trigonal Hf5ZrMn6(10-10) in P-3m1 was studied in ML-RPBE, where its E_ads(C) from RPBE equals 0.75 eV. Within ML-r²SCAN+rVV10, a-Sn-Ga-Zn-O (cation ratio Sn:Ga:Zn = 45:45:10) (remark: a learned potential made the glass) is found to have a density of 6.03 g cm⁻³. Within ML-r²SCAN with HSE06 band edges, the point defect Ti_i in pseudobrookite Ga2TiO5 (remark: further charges may be stable) is found to have an ε(1+/0) − E_v of 4.28 eV. orthorhombic Fr3Mo12O29(010) in Fdd2 was studied in ML-r²SCAN, where its IP equals 2.95 eV. hexagonal Zr4InPN2 in P-6m2 was studied in ML-r²SCAN, where its shear modulus equals 98 GPa. monoclinic Ba2Sb2AsI(201) in C2/c was studied in ML-r²SCAN+rVV10, where its specific surface energy equals 0.41 J/m^2. LaSc2Ge4BO14 in P64 was studied in ML-r²SCAN, where its static ε_r equals 11.4. Within ML-r²SCAN, Ca3Ga3Si2TaO14 in P321 is found to have a hole effective mass of 6.4 m₀.